Rough figures, taken from calculations and perturbed at random.

[approximate DFT-r2SCAN] The migration energy (Em) for three-dimensional transport for Mo migration by the vacancy mechanism in CoSi2 (Fm-3m, fluorite-type, on Co's site, paired with a vacancy of Co) is 2.5 eV.
We consider Mn hopping between interstitial positions in zinc selenide (q=+2, unpaired electrons: 5), for which the approximate DFT-r2SCAN migration energy (Em) for three-dimensional transport is 1.04 eV.
[approximate DFT-r2SCAN] The E_mig within the (0 0 1) plane for N hopping between interstitial positions in yttrium oxyfluoride (R-3m, rhombohedral, rhombohedral, q=-3) (remark: In r2SCAN a form with the displaced host atom further from the guest, or the host further rearranged, lies up to 0.5 eV below the lowest compact form; In r2SCAN the search met a form with two or more host atoms on other elements' sites, 1.3 eV under the path's top) is 2.2 eV.
For Ge hopping between interstitial positions in titanium dioxide (I4_1/amd, tetragonal, anatase, q=+4), the migration energy (Em) for three-dimensional transport expected from approximate DFT-r2SCAN is about 1.2 eV.
In the case of vacancy-mediated Cl diffusion on the O sublattice in indium oxide (Ia-3, cubic, bixbyite, q=+3), the migration energy (Em) for three-dimensional transport from approximate DFT-HSE06 is 1.8 eV.
Approximate DFT-r2SCAN migration energy (Em) for three-dimensional transport for B hopping between interstitial positions in scandium oxide (Ia-3, cubic, bixbyite, q=+3): about 1.98 eV.
System: vacancy-mediated Zr diffusion on the Al sublattice in alumina (R-3c, rhombohedral, corundum, q=-2); functional: approximate DFT-r2SCAN; migration energy (Em) for three-dimensional transport: 2.47 eV.
Here the migration energy (Em) for three-dimensional transport for Pt hopping between interstitial positions in zinc selenide (q=0) is given by approximate DFT-r2SCAN as about 0.80 eV.
